Crystal, Method, Remark, Electron injection barrier [eV]
Tb(10-10) (P6_3/mmc)/CoAsS(010) (Pca2_1), ML-r2SCAN+rVV10 with HSE06 band edges, this method failed a lab check; 4f levels left out, 0.77
Bi(0001) (R-3m)/MgO(100) (Fm-3m), ML-r2SCAN+rVV10 with HSE06 band edges, this method failed a lab check, 4.23
Cr3C(010) (Pnma)/Cu2ZnGeSe4(101) (I-42m), ML-r2SCAN+rVV10 with HSE06 band edges, this method failed a lab check, 0.13
Tm(0001) (P6_3/mmc)/Ca3Ti2O7(100) (Cmc2_1), ML-r2SCAN+rVV10 with HSE06 band edges, this method failed a lab check; 4f levels left out, 0.19
Cu(100) (Fm-3m)/MoO3(100) (Pnma), ML-r2SCAN+rVV10 with HSE06 band edges, this method failed a lab check, 0.24
PdSb2(100) (Pa-3)/Y2Ge2O7(001) (P4_32_12), ML-r2SCAN+rVV10 with HSE06 band edges, this method failed a lab check, 1.82
Ni2Si(001) (Pnma)/BiTaO4(010) (Pnna), ML-r2SCAN+rVV10 with HSE06 band edges, this method failed a lab check, 1.63
Al(111) (Fm-3m)/InSbS3(001) (Pnma), ML-r2SCAN+rVV10 with HSE06 band edges, this method failed a lab check, 0.30
Pm-3m YB6(110) on I4/mmm La2O2Te(103), ML-r2SCAN+rVV10 with HSE06 band edges, this method failed a lab check, 1.30
Fd-3m NdMg2(111) on Pna21 ZnGeN2(010), ML-r2SCAN+rVV10 with HSE06 band edges, this method failed a lab check; 4f levels left out, 1.05
P-3m1 SiTe2(0001) on C2/m Ga2O3(100), ML-r2SCAN+rVV10 with HSE06 band edges, this method failed a lab check, 1.14
NiSb2(010) (Pnnm)/ScAlCO(10-11) (R-3m), ML-r2SCAN+rVV10 with HSE06 band edges, this method failed a lab check, 0.79
Fm-3m Au(111) on Fm-3m LaP(100), ML-r2SCAN+rVV10 with HSE06 band edges, this method failed a lab check, -0.35
Hf3AlN(001) (Cmcm)/ZnF2(100) (P4_2/mnm), ML-r2SCAN+rVV10 with HSE06 band edges, this method failed a lab check, 0.64
Hf3AlN(001) (Cmcm)/TbN(100) (Fm-3m), ML-r2SCAN+rVV10 with HSE06 band edges, this method failed a lab check; 4f levels left out, -0.37
TiRu(110) (Pm-3m)/RbDyO2(10-11) (R-3m), ML-r2SCAN+rVV10 with HSE06 band edges, this method failed a lab check; 4f levels left out, 1.15
Fm-3m Ni(111) on I4/mmm SnF4(001), ML-r2SCAN+rVV10 with HSE06 band edges, this method failed a lab check, 0.03
Au(110) (Fm-3m)/ScN(11-20) (P6_3mc), ML-r2SCAN+rVV10 with HSE06 band edges, this method failed a lab check, 2.00
TiAl(001) (P4/mmm)/As2Te3(001) (C2/m), ML-r2SCAN+rVV10 with HSE06 band edges, this method failed a lab check, -0.02
Pd(100) (Fm-3m)/ZnSb(010) (Pbca), ML-r2SCAN+rVV10 with HSE06 band edges, this method failed a lab check, 0.62
P63/mmc NbSe2(0001) on Pnma LaBO3(011), ML-r2SCAN+rVV10 with HSE06 band edges, this method failed a lab check, 5.56
"Cu3Ge(100) (Pmmn)/AgScO2(0001) (R-3m), fit 3", ML-r2SCAN+rVV10 with HSE06 band edges, this method failed a lab check, 2.83
Hf5Te4(110) (I4/m)/ZnO(11-20) (P6_3mc), ML-r2SCAN+rVV10 with HSE06 band edges, this method failed a lab check, -0.08
Fm-3m Pt(100) on I4/mmm Ba3In2O6(001), ML-r2SCAN+rVV10 with HSE06 band edges, this method failed a lab check, 0.04
Nb3B4(001) (Immm)/LaCuO2(11-20) (R-3m), ML-r2SCAN+rVV10 with HSE06 band edges, this method failed a lab check, 0.93
Fm-3m Co(111) on R-3m GeSb2Te4(0001), ML-r2SCAN+rVV10 with HSE06 band edges, this method failed a lab check, -0.11
WP2(111) (Cmc2_1)/RhF3(0001) (R-3c), ML-r2SCAN+rVV10 with HSE06 band edges, this method failed a lab check, 1.26
Nb3B2(100) (P4/mbm)/MgO(100) (Fm-3m), ML-r2SCAN+rVV10 with HSE06 band edges, this method failed a lab check, 2.47
Rh(110) (Fm-3m)/ThO2(110) (Fm-3m), ML-r2SCAN+rVV10 with HSE06 band edges, this method failed a lab check, 2.72
TiC(100) (Fm-3m)/WSe2(0001) (P6_3/mmc), ML-r2SCAN+rVV10 with HSE06 band edges, this method failed a lab check, 0.68
"Mg(0001) (P6_3/mmc)/AlN(0001)A (P6_3mc), fit 2", ML-r2SCAN+rVV10 with HSE06 band edges, this method failed a lab check, 2.44
HfN(100) (Fm-3m)/TeO3(11-20) (R-3c), ML-r2SCAN+rVV10 with HSE06 band edges, this method failed a lab check, -0.21